Rough figures, taken from calculations and perturbed at random

* monoclinic zirconia in P2_1/c, Sr-vacancy pair (Sr_Zr–V_O): approximate DFT-HSE06 (remark: the host may rearrange around Sr_Zr–v_O(+2); the host may rearrange around Sr_Zr(+2)) E_bind (positive = bound) for Fermi level at the host's own trapped hole's level 0.34 eV
* zinc-blende gallium phosphide, Si-Si pair (Si_Ga–Si_Ga): approximate DFT-HSE06 E_bind (positive = bound) for (Si_Ga–Si_Ga)^0 formed from Si_Ga^+1 + Si_Ga^+1 + 2 e⁻ 0.23 eV
* rhombohedral lanthanum aluminate, Hf-Sr pair (Hf_Al–Sr_La): approximate DFT-HSE06 E_bind (positive = bound) for (Hf_Al–Sr_La)^+2 formed from Hf_Al^+1 + Sr_La^+1 -0.18 eV
* ordered Hf0.5Zr0.5O2 in Pc, Mg-H pair (Mg_Hf–H_i), ordered alloy phase: approximate DFT-HSE06 (remark: the host may rearrange around Mg_Hf–H_i(+2); a lower state of Mg_Hf–H_i(+2) may be missing; the host may rearrange around Mg_Hf(+1); a lower state of Mg_Hf(+1) may be missing) E_bind (positive = bound) for (Mg_Hf–H_i)^+2 formed from Mg_Hf^+1 + H_i^+1 0.68 eV
* sapphire (alumina), Ti-H pair (Ti_Al–H_i): approximate DFT-HSE06 E_bind (positive = bound) for neutral defects 2.07 eV
* cubic yttrium oxide, Si-Zr pair (Si_Y–Zr_Y): approximate DFT-HSE06 E_bind (positive = bound) for (Si_Y–Zr_Y)^+2 formed from Si_Y^+1 + Zr_Y^+1 -0.34 eV
* alpha-quartz SiO2 in P3221, As on Si's site next to Ge on Si's site: approximate DFT-HSE06 E_bind (positive = bound) for (As_Si–Ge_Si)^+1 formed from As_Si^+1 + Ge_Si^0 -0.02 eV
* hexagonal lanthanum oxide, F-vacancy pair (F_O–V_La): approximate DFT-HSE06 (remark: F_O–v_La can rearrange into a lower defect; a level of F_O(0) may be missing) E_bind (positive = bound) for (F_O–V_La)^-3 formed from F_O^0 + V_La^-3 0.03 eV
* wurtzite zinc oxide in P6_3mc, Cl-Li pair (Cl_O–Li_Zn): approximate DFT-HSE06 (remark: Li_Zn probably holds its hole too weakly here) E_bind (positive = bound) for EF at midgap 0.66 eV
* monoclinic hafnium oxide, Al-Ba pair (Al_Hf–Ba_Hf): approximate DFT-HSE06 (remark: the host may rearrange around Al_Hf–Ba_Hf(0); the host may rearrange around Ba_Hf(0)) E_bind (positive = bound) for (Al_Hf–Ba_Hf)^0 formed from Al_Hf^0 + Ba_Hf^0 2.1 eV
* IGZO in P2/m, Al-Si pair (Al_Ga–Si_Ga), ordered alloy phase: approximate DFT-HSE06 E_bind (positive = bound) for EF at the VBM 0.2 eV
* 4H-silicon carbide, Al-Be pair (Al_Si–Be_Si): approximate DFT-HSE06 E_bind (positive = bound) for (Al_Si–Be_Si)^-2 formed from Al_Si^-1 + Be_Si^-1 -0.47 eV
* cuprite (cuprous oxide), H-H pair (H_i–H_i): approximate DFT-HSE06 E_bind (positive = bound) for (H_i–H_i)^+1 formed from H_i^0 + H_i^+1 0.77 eV
* rutile GeO2 in P42/mnm, F on O's site next to Sb on Ge's site: approximate DFT-HSE06 E_bind (positive = bound) for (F_O–Sb_Ge)^0 formed from F_O^+1 + Sb_Ge^+1 + 2 e⁻ -0.08 eV
* magnesium oxide in Fm-3m, vacancy-H pair (V_Mg–H_i): approximate DFT-HSE06 E_bind (positive = bound) for (V_Mg–H_i)^+1 formed from V_Mg^0 + H_i^+1 1.58 eV
* CuAu-I ordered In0.5Ga0.5As in P-4m2, Si-vacancy pair (Si_Ga–V_In), ordered alloy phase: approximate DFT-HSE06 (remark: Si_Ga–v_In(-1) can rearrange into a lower defect; Si_Ga–v_In can rearrange into a lower defect; v_In can rearrange into a lower defect) E_bind (positive = bound) for (Si_Ga–V_In)^-1 formed from Si_Ga^+1 + V_In^-2 0.61 eV
* diamond cubic silicon, B-Co pair (B_Si–Co_i): approximate DFT-HSE06 E_bind (positive = bound) for EF at the VBM 0.6 eV
* zinc-blende Si0.5Ge0.5 in F-43m, P-P pair (P_Si–P_Si), ordered alloy phase: approximate DFT-HSE06 (remark: P_Si–P_Si(+2) can rearrange into a lower defect; P_Si–P_Si can rearrange into a lower defect; P_Si(+1) can rearrange into a lower defect) E_bind (positive = bound) for (P_Si–P_Si)^+2 formed from P_Si^+1 + P_Si^+1 -0.37 eV
* zinc-blende CdTe in F-43m, As on Te's site next to Ga on Cd's site: approximate DFT-HSE06 (remark: the host may rearrange around As_Te(+1)) E_bind (positive = bound) for EF at the VBM 0.06 eV
* disilicon dinitride oxide in Cmc2_1, oxygen divacancy (V_O–V_O): approximate DFT-HSE06 E_bind (positive = bound) for (V_O–V_O)^-2 formed from V_O^-1 + V_O^-1 0.47 eV
* beta-gallium oxide in C2/m, C-vacancy pair (C_O–V_O): approximate DFT-HSE06 E_bind (positive = bound) for (C_O–V_O)^0 formed from C_O^0 + V_O^0 0.52 eV
* wurtzite gallium nitride, As-H pair (As_N–H_i): approximate DFT-HSE06 E_bind (positive = bound) for neutral defects -0.43 eV
* α-beryllium oxide, B-B pair (B_Be–B_Be): approximate DFT-HSE06 (remark: B_Be–B_Be(-6) has rearranged away from the named sites; some electrons of B_Be–B_Be(-6) may be the host's own; B_Be–B_Be(-6) may not be converged) E_bind (positive = bound) for (B_Be–B_Be)^-6 formed from B_Be^-3 + B_Be^-3 1.14 eV
* β-silicon nitride in P6_3/m, Ge-Mg pair (Ge_Si–Mg_Si): approximate DFT-HSE06 (remark: Ge_Si–Mg_Si(-4) has rearranged away from the named sites; some electrons of Ge_Si–Mg_Si(-4) may be the host's own; Ge_Si–Mg_Si(-4) may not be converged) E_bind (positive = bound) for (Ge_Si–Mg_Si)^-4 formed from Ge_Si^-2 + Mg_Si^-2 -1.54 eV
* HfSiO4 in I41/amd, F on O's site next to Y on Hf's site: approximate DFT-HSE06 E_bind (positive = bound) for (F_O–Y_Hf)^+1 formed from F_O^+1 + Y_Hf^0 0.3 eV
* 2H-aluminum nitride, Y-N pair (Y_Al–N_i): approximate DFT-HSE06 E_bind (positive = bound) for (Y_Al–N_i)^+1 formed from Y_Al^0 + N_i^+1 -0.12 eV
* rutile SnO2 in P42/mnm, vacancy of O next to a vacancy of Sn: approximate DFT-HSE06 (remark: the host may rearrange around v_O–v_Sn(+1); v_O–v_Sn can rearrange into a lower defect; the host may rearrange around v_Sn(-1); v_Sn can rearrange into a lower defect) E_bind (positive = bound) for (V_O–V_Sn)^+1 formed from V_O^+2 + V_Sn^-1 3.31 eV
* cubic diamond (carbon), P–vacancy pair (P_C–V_C): approximate DFT-HSE06 E_bind (positive = bound) for (P_C–V_C)^-1 formed from P_C^+1 + V_C^-2 9.71 eV
* 2H-tungsten diselenide, Cl-Cl pair (Cl_Se–Cl_Se): approximate DFT-HSE06 (remark: Cl_Se–Cl_Se(+2) has its parts in two layers) E_bind (positive = bound) for EF at midgap 0.13 eV
* zinc-blende gallium antimonide, Ga-Ga pair (Ga_Sb–Ga_Sb): approximate DFT-HSE06 (remark: Ga_Sb(0) may not be converged) E_bind (positive = bound) for neutral defects -0.05 eV
* bixbyite indium oxide in Ia-3, Hf-Si pair (Hf_In–Si_In): approximate DFT-HSE06 E_bind (positive = bound) for neutral defects 0.03 eV
* zinc-blende GaAs in F-43m, As on Ga's site next to Mg on Ga's site: approximate DFT-HSE06 E_bind (positive = bound) for (As_Ga–Mg_Ga)^+1 formed from As_Ga^+2 + Mg_Ga^-1 0.05 eV